Estimated by a model fitted to DFT

Q: What does estimated HSE06 give for a magnesium atom occupying a silicon site paired with antimony replacing a silicon atom in silicon (remark: shallow levels aren't counted)?
A: The +1/0 level below the conduction band minimum is 0.97 eV.

Q: What does ML-estimated r2SCAN give for vacancy-mediated Sn diffusion in SiC [P63mc] (4H, on C's site, paired with a vacancy of C, charge -2)?
A: The migration barrier is 4.54 eV.

Task: estimate the ML-estimated HSE06 result for a complex of boron substituting for germanium and substitutional gallium on the germanium sublattice in SiGe, ordered as zinc blende (the real alloy is random).
Answer: complex binding energy with E_F at mid-gap -0.29 eV

Task: estimate the estimated HSE06 result for a single Lu atom replacing Hf adjacent to S on the O sublattice in HfZrO4 [Pc] (an ordered alloy).
Answer: binding energy (positive if they attract) (Lu_Hf(-1) + S_O(0) → Lu_Hf–S_O(-1)) 0.07 eV

Task: estimate the ML-estimated HSE06 result for Ca on Ga's site next to interstitial Ni in zinc-blende GaAs.
Answer: association energy for Ca_Ga(-1) + Ni_i(+2) → Ca_Ga–Ni_i(+1) 0.84 eV

Task: estimate the ML-estimated HSE06 result for a single Be atom replacing Al and Sc occupying one Al site on neighbouring sites in α-Al2O3 (remark: shallow levels aren't counted).
Answer: transition level above valence band (+2/+1) 0.32 eV

Task: estimate the ML-estimated HSE06 result for the Ag_Be-B_Be complex in wurtzite BeO.
Answer: reaction energy gain for Ag_Be(-1) + B_Be(-3) → Ag_Be–B_Be(-4) -0.7 eV

Task: estimate the ML-predicted HSE06 result for the -1 state of B_int in GeO2 (α-quartz).
Answer: migration barrier 2.22 eV

Task: estimate the ML-HSE06 result for a complex of the vanadium interstitial and Hf incorporated on the Zn sublattice in zinc blende ZnS [F-43m, no. 216] (remark: shallow levels aren't counted).
Answer: (3+/2+) defect level above the top of the valence band 1.71 eV

Task: estimate the ML-predicted HSE06 result for the Ba-on-Ga substitution in the first coordination shell of substitutional Ba on the Ga site in β-Ga2O3 (remark: shallow levels aren't counted).
Answer: 0/-1 charge-state transition energy above the VBM 1.47 eV

Q: What does surrogate HSE06 give for a complex of Co at an interstitial site and Ti at a site normally held by Hf at nearest-neighbour separation in polar orthorhombic HfO2 (remark: shallow levels aren't counted)?
A: The energy of the 0/-1 transition above the valence band top is 4.51 eV.

Q: What does surrogate r2SCAN give for mobile interstitial Re with charge -1 in ZnSe [F-43m] (zinc-blende)?
A: The diffusion barrier is 1.14 eV.

Task: estimate the ML-HSE06 result for a Co interstitial beside O replacing a Ge atom in germanium (remark: shallow levels aren't counted).
Answer: energy of the 0/-1 transition below the conduction band bottom 0.37 eV

Q: What does ML-r2SCAN give for In_Ta with a neighbouring V_Ta in rock-salt TaC?
A: The migration energy is 5 eV.

Q: What does surrogate HSE06 give for Cl on Se's site next to Na on W's site in 2H-WSe2?
A: The binding energy of the complex formed via Cl_Se(+1) + Na_W(-2) → Cl_Se–Na_W(-1) is 1.97 eV.

Q: What does surrogate HSE06 give for the H_i-N_i complex in wurtzite AlN [P63mc]?
A: The binding energy (positive if they attract) (H_i(+1) + N_i(0) → H_i–N_i(+1)) is 1.19 eV.